ML estimates for real and hypothetical materials:

We ran ML-r²SCAN on Te<sub>4</sub>AlC<sub>3</sub> (P6<sub>3</sub>/mmc) and found that its stiffness matrix element C<sub>12</sub> is 29 GPa.
We ran ML-r²SCAN+rVV10 on a V<sub>5</sub>Si<sub>3</sub> (100)/PtSb (10-10) stack and found that its junction contact potential is -0.90 eV.
We ran ML-r²SCAN on LiMgPd2Al2 (Pmc21) and found that its reflectance at the dip is 45.4 %.
When Hg<sub>6</sub>MoF<sub>8</sub> (R-3m) is calculated with ML-r²SCAN, the Im(ε) at 633 nm is 1.4.
We ran ML-r²SCAN on Sr<sub>16</sub>Nb<sub>8</sub>Sb<sub>32</sub>As<sub>21</sub>Ir<sub>3</sub> (P-4m2) and found that its E<sub>form</sub> (SOC) is -0.66 eV/atom.
We ran ML-r²SCAN shifted to the HSE06 gap on NaY<sub>2</sub>InS<sub>4</sub> (R-3m) and found that its energy at which direct absorption first reaches 1 per micrometre is 2.95 eV.
We ran ML-r²SCAN on InLa2Ni9 (R3m) and found that its √⟨v_F²⟩ is 2.01 ×10⁵ m/s.
When YOF (0001) with a NdSe (100) overlayer is calculated with ML-r²SCAN+rVV10 with HSE06 band edges (remark: this method failed a lab check; 4f levels left out), the hole injection barrier is 5.60 eV.